Machine-learning estimates, not calculations

Crystal  Space group  System  Functional  Result
gallium nitride  -  As_N–Sb_Ga center  surrogate HSE  complex binding energy for neutral pair from neutral constituents (positive = bound) 0.01 eV
rock-salt titanium carbide  Fm-3m  diffusion of carbon-site indium via carbon vacancies  ML-r²SCAN  migration barrier 5.53 eV